Output of a DFT surrogate for possibly hypothetical materials (not first-principles results):

ML-HSE06 + SOC run on CdSe/In0.875Ga0.125As on GaSb(001) (remark: this method failed a lab check) finished: electron barrier from CdSe into In0.875Ga0.125As = -0.31 eV
ML-DFT (r2SCAN) run on Tl2HfS2 in R-3m, no. 166 (remark: without LO-TO splitting) finished: highest optical phonon frequency at Γ = 301 cm-1
ML-hybrid DFT (HSE06) run on Ba3TiO5 in Amm2 finished: electronic dielectric constant = 3.97
ML-r2SCAN+rVV10 run on CuAl2(211) on top of SrV2O6(001) (remark: this method failed a lab check) finished: work of separation = 1.36 J/m2
ML-DFT (r2SCAN) run on crystalline NbAlC2 on amorphous HfSiO4 with 7 O/nm² between them (remark: a learned potential made the glass; this method failed a lab check) finished: effective metal work function = 4.35 eV
ML-DFT (r2SCAN) run on amorphous SiO2/HfO2 with an oxide layer of 50% Ge and 50% V, at 3.6×10¹⁴ cations/cm² (remark: a learned potential made the glass; this method failed a lab check; the HfO2 is largely crystalline) finished: threshold voltage shift = -0.179 V
ML-hybrid DFT (HSE06) run on LaGa3O6 in P2_1/c, no. 14, Ag substituting for Ga (Ag_Ga) (remark: further charges may be stable) finished: transition level ε(0/−1) measured from the VBM = 1.87 eV
ML-hybrid DFT (HSE06) run on NaZnP in P4/nmm, Zn on Na's site (remark: further charges may be stable) finished: transition level ε(0/−1) measured from the VBM = 1.07 eV